These calculated values have been blurred a little, so none is exact

germanium, S on Ge's site next to Sb on Ge's site
functional: approximate HSE06
binding energy for S_Ge(0) + Sb_Ge(+1) → S_Ge–Sb_Ge(+1): 0.89 eV

BN (F-43m), nearest-neighbour configuration of C on the B sublattice and H at an interstitial site
functional: approximate HSE06
E_B (neutral): 4.69 eV

α-quartz SiO2, extra O atom between lattice sites immediately neighbouring the S_O substitutional defect
functional: approximate HSE06
pair binding energy (S_O(0) + O_i(-2) → S_O–O_i(-2)): 0.36 eV

4H-SiC, Cl_C substitution next to gallium in place of one silicon atom
functional: approximate HSE06
energy lowering upon pairing, Cl_C(+3) + Ga_Si(-1) → Cl_C–Ga_Si(+2): 2.44 eV

monoclinic HfO2, complex of Zr replacing a Hf atom and a V_Hf vacancy
functional: approximate HSE06
remark: the host may rearrange around Zr_Hf–v_Hf(+1); a lower state of Zr_Hf–v_Hf(+1) may be missing; v_Hf(+1) can rearrange into a lower defect; the host may rearrange around v_Hf(+1); a lower state of v_Hf(+1) may be missing
pair binding energy (Zr_Hf(0) + v_Hf(+1) → Zr_Hf–v_Hf(+1)): 0.14 eV

cubic GaP, Mg on Ga's site next to N on P's site
functional: approximate HSE06
binding energy at E_F = the valence band's top: 0.63 eV

zinc-blende SiGe, one B atom in place of a host Ge atom paired with B occupying one Ge site at nearest-neighbour distance, an ordered alloy
functional: approximate HSE06
binding energy at E_F = mid-gap: -0.22 eV

rutile GeO2, H interstitial next to the Si-on-Ge substitution
functional: approximate HSE06
binding energy, neutral complex from neutral partners: 0.36 eV

β-Ga2O3, complex of titanium at a gallium site and an extra, interstitial oxygen atom
functional: approximate HSE06
pair binding energy (Ti_Ga(+1) + O_i(-2) → Ti_Ga–O_i(-1)): 1.91 eV

hafnon, HfSiO4, one N atom in place of a host O atom next to the H_i defect
functional: approximate HSE06
remark: N_O–H_i(+6) may not be converged; the host may rearrange around N_O–H_i(+6); N_O(+5) may not be converged; the host may rearrange around N_O(+5)
binding energy of the complex formed via N_O(+5) + H_i(+1) → N_O–H_i(+6): -1.08 eV

wurtzite AlN, Ga on the Al site next to Si replacing an Al atom
functional: approximate HSE06
E_B (neutral): -0.05 eV

theta-Al2O3 (C2/m), substitutional Ga on the Al sublattice paired with an extra, interstitial H atom
functional: approximate HSE06
charge-neutral pair binding energy: 0.07 eV

rhombohedral perovskite LaAlO3, F substituting for O paired with an O vacancy
functional: approximate HSE06
complex binding energy for total charge +1: -0.43 eV

bulk 2H-MoS2, C on S's site next to P on S's site
functional: approximate HSE06
remark: C_S–P_S(-2) has its parts in two layers
binding energy (attraction positive) for C_S(-1) + P_S(-1) → C_S–P_S(-2): 0.02 eV

zinc-blende InP, In vacancy beside Mg substituting for In
functional: approximate HSE06
remark: Mg_In–v_In can rearrange into a lower defect; v_In can rearrange into a lower defect
binding energy (Fermi level at the conduction band's bottom): -0.52 eV

tetragonal SrTiO3, single Sr vacancy directly beside a vacancy left by a missing Sr atom
functional: approximate HSE06
remark: sensitive to the host's soft mode; the perfect host can distort, which the reference lacks; the host may rearrange around v_Sr–v_Sr(0); the host may rearrange around v_Sr(0)
fixed-charge binding energy (q = 0): 0.62 eV

hexagonal GaN, As_N-Be_i complex
functional: approximate HSE06
complex binding energy for total charge +2: 0.17 eV

2H-WSe2, vacancy on the W site beside an O_Se substitution
functional: approximate HSE06
E_B (neutral): 0.87 eV

monoclinic ZrO2, Nb_Zr-Y_Zr pair
functional: approximate HSE06
binding energy of the pair in charge state 0: 0.26 eV

zinc-blende GaSb, Zn at a Ga site next to the Sb vacancy
functional: approximate HSE06
remark: the host may rearrange around Zn_Ga–v_Sb(-2); v_Sb(-1) can rearrange into a lower defect; v_Sb can rearrange into a lower defect
charge-conserving binding energy for Zn_Ga(-1) + v_Sb(-1) → Zn_Ga–v_Sb(-2): 0.1 eV

rock-salt MgO, Al-on-Mg substitution adjacent to one Ga atom in place of a host Mg atom
functional: approximate HSE06
pair binding energy (Al_Mg(+1) + Ga_Mg(+1) → Al_Mg–Ga_Mg(+2)): -0.46 eV

zinc-blende GaAs, H interstitial in the first coordination shell of B occupying one Ga site
functional: approximate HSE06
binding energy (Fermi level at mid-gap): 0.44 eV

bixbyite Sc2O3, V_Sc-H_i complex
functional: approximate HSE06
pair binding energy at total charge 0: 1.55 eV

diamond cubic Si (Fd-3m), Sn_Si substitutional defect with Pt on the Si sublattice as its nearest neighbour
functional: approximate HSE06
binding energy with the Fermi level at mid-gap: 0.79 eV